{"formula": "orthorhombic Mg3AlP3", "sg": "Pnma, orthorhombic", "case": "Mg and Al on each other's sites, charge: 0", "xc": "ML-DFT-r2SCAN", "energy to exchange two nearby atoms [eV]": 0.82}
{"formula": "orthorhombic NbPbTe5", "sg": "Cmcm, orthorhombic", "case": "Nb and Pb on each other's sites, charge: 0", "xc": "ML-r2SCAN+rVV10", "energy to exchange two nearby atoms [eV]": 2.31}
{"formula": "monoclinic Na3CeHo2Te6", "sg": "C2/m, monoclinic", "case": "Ce and Ho on each other's sites, charge: 0", "xc": "ML-r2SCAN+rVV10", "energy to exchange two nearby atoms [eV]": 0.01}
{"formula": "hexagonal CsRbO2", "sg": "P-62m, hexagonal", "case": "Cs and Rb on each other's sites, charge: 0", "xc": "ML-DFT-r2SCAN", "energy to exchange two nearby atoms [eV]": 0.26}
{"formula": "trigonal Sc2Hf3C4", "sg": "P-3m1, trigonal", "case": "Hf and Sc on each other's sites, charge: 0", "xc": "ML-DFT-r2SCAN", "energy to exchange two nearby atoms [eV]": -0.07}
{"formula": "C49 TiGe2", "case": "Ge and Ti on each other's sites, charge: 0", "xc": "ML-DFT-r2SCAN", "energy to exchange two nearby atoms [eV]": 3.15}
{"formula": "hexagonal ScGaS3", "sg": "P61, hexagonal", "case": "Ga and Sc on each other's sites, charge: 0", "xc": "ML-r2SCAN+rVV10", "energy to exchange two nearby atoms [eV]": 1.41}
{"formula": "PtSnTe2", "sg": "Pmc21", "case": "Pt and Sn on each other's sites, charge: 0", "xc": "ML-r2SCAN+rVV10", "energy to exchange two nearby atoms [eV]": 2.18}
{"formula": "tetragonal Co14Ni3Te26Rh", "sg": "P4/mmm, tetragonal", "case": "Co and Rh on each other's sites, charge: 0", "xc": "ML-DFT-r2SCAN", "energy to exchange two nearby atoms [eV]": 0.14}
{"formula": "rhombohedral TaWC2", "sg": "R-3m, rhombohedral", "case": "Ta and W on each other's sites, charge: 0", "xc": "ML-DFT-r2SCAN", "energy to exchange two nearby atoms [eV]": -0.23}
{"formula": "orthorhombic Ca4Bi2S5O14", "sg": "Pbcm, orthorhombic", "case": "Ca and S on each other's sites, charge: 0", "xc": "ML-DFT-r2SCAN", "energy to exchange two nearby atoms [eV]": 3.33}
{"formula": "La2Y3Ni15N15", "sg": "P212121", "case": "Ni and Y on each other's sites, charge: 0", "xc": "ML-DFT-r2SCAN", "energy to exchange two nearby atoms [eV]": 2.99}